Estimates, from a fitted model

# ML-estimated heat of formation [eV/atom]
I2O7: -0.14
Sn3N8 [#38]: 0.41
KH3SO5 [#9]: -1.5
Ti2Ge: -0.65
Cs3Hg4I11: -0.8
Eu5Si3: -0.67
ReO4 [#15]: -1.4
SmRbTe2: -1.6
CuNiO: -0.66
CaSbF7: -3.0
LiHoGeO4: -2.8
SrZrF6: -4.1
Pt4ZrAl3: -1.1
MnPb2O5: -1.4
Ge2O3: -1.8
Ag2B29: -0.07
ErLuS3 [#62]: -2.3
CsBrCl4 [#71]: -0.9
LaIn13: -0.17
Co3W5: 0.01
EuTi: 0.02
Gd5Rh2: -0.56
Ca5Al9: -0.34
NaZn2S1.8Se0.2: -1.0